# Approximate values from a learned model (not simulated directly)

amorphous HfSiO₄ covered by Mg₃Ir
functional: ML-r2SCAN meta-GGA
remark: a learned potential made the glass; this method failed a lab check
WF_eff: 3.69 eV

interface of β-Ga₁.₅Al₀.₅O₃ with β-In₀.₅Al₀.₅GaO₃, pseudomorphic on β-Al₀.₇₅In₀.₅Ga₀.₇₅O₃(010)
functional: an ML model of a dielectric-dependent hybrid with spin–orbit coupling
remark: this method failed a lab check
E_c(β-Al₀.₅In₀.₅GaO₃) - E_c(β-Al₀.₅Ga₁.₅O₃): -0.47 eV

Ca₄CeO₈Pb (space group P2/m, no. 10)
functional: ML-HSE06 hybrid DFT
estimated energy gap: 3.39 eV

amorphous Al₂O₃ covered by largely disordered Ni₃Cd
functional: ML-r2SCAN meta-GGA
remark: a learned potential made the glass
work of separation W_sep without relaxation: 1.19 J/m2

hafnium aluminum silicon oxynitride glass (Hf₀.₄₇Al₀.₂₇Si₀.₂₆O₀.₇₄₆N₀.₇₄₆)
functional: ML-r2SCAN+rVV10
remark: a learned potential made the glass
formation energy per atom: -2.37 eV/atom

FrIF2 (space group Ama2)
functional: ML-r2SCAN meta-GGA
ΔH_f: -1.95 eV/atom

Pd(110)/arsenene monolayer
functional: ML-r2SCAN+rVV10 with HSE06 band edges
remark: this method failed a lab check
Schottky barrier height for electrons: 0.98 eV

HfTeS in bilayer form
functional: ML-r2SCAN+rVV10
remark: this method failed a lab check
work of separation W_sep: 0.278 J/m2

interface of Al₀.₃₇₅Ga₀.₆₂₅As₀.₄₃₇₅Sb₀.₅₆₂₅ with AlAs, pseudomorphic on GaSb(001)
functional: ML-HSE06 with spin–orbit coupling
remark: this method failed a lab check
E_c(AlAs) - E_c(Al₀.₃₇₅Ga₀.₆₂₅As₀.₄₃₇₅Sb₀.₅₆₂₅): -0.10 eV

Mg9ZnSi3Ni5Rh18 (space group Cm), (001) surface
functional: an ML model of the study of adsorption in HSE06+D4 (starting from r2SCAN's structures)
adsorption energy ΔE_H calculated with HSE06+D4: -0.95 eV

GaTe (space group P6₃/mmc, no. 194), palladium incorporated on the tellurium sublattice, growth conditions giving the lowest defect formation energy
functional: ML-r2SCAN+rVV10 with HSE06 band edges
remark: further charges may be stable
midgap formation energy: 1.74 eV

Cr₄Li₅MgRu₃ (space group Imm2, no. 44)
functional: ML-GGA-PBEsol
resistivity ρ at 300 K: 50 μΩ·cm

CoNi₃Os (space group I4mm, no. 107)
functional: ML-GGA-PBEsol
bulk modulus B: 268 GPa

FOPr (space group R-3m, no. 166)
functional: ML-r2SCANh
low-frequency dielectric constant: 12.1

Cs2GeF6 (space group I222)
functional: ML-r2SCAN meta-GGA
electronic contribution to the dielectric constant: 2.03

CeCl₅Rb (space group C2/c, no. 15)
functional: ML-r2SCAN+rVV10
electron effective mass m*: 48 m₀

Bi(0001)/rutile-structured IrO₂(101) interface
functional: ML-r2SCAN+rVV10
remark: this method failed a lab check
W_sep: 1.15 J/m2

Zn₀.₃₄In₀.₂₇Hf₀.₂₃Si₀.₁₆O₁.₅₃ glass
functional: ML-r2SCAN+rVV10
remark: a learned potential made the glass
gravimetric density: 6.44 g cm⁻³

GdO₄Sb(100) surface (space group P2₁/c, no. 14), from the bulk band edges
functional: ML-HSE06 hybrid DFT
ionization potential: 6.85 eV

Se₅Si₂Tl₂ (space group Cmcm, no. 63), selenium antisite on the thallium site, growth conditions giving the lowest defect formation energy
functional: ML-r2SCAN with HSE06 band edges
remark: further charges may be stable
midgap formation energy: 0.86 eV

La₂NiO₄ (space group P-42₁m, no. 113)
functional: ML-r2SCAN+U and HSE06
low-frequency dielectric constant: 25.0

amorphous As12S88
functional: ML-r2SCAN+rVV10
remark: a learned potential made the glass
Young's modulus: 10.6 GPa

Ba₃S₅V (space group P6₃/mcm, no. 193)
functional: ML-HSE06 hybrid DFT
estimated energy gap: 0.31 eV

In₂S₂Te₂Zn (space group P321, no. 150)
functional: ML-r2SCAN+rVV10
electron effective mass m*: 0.196 m₀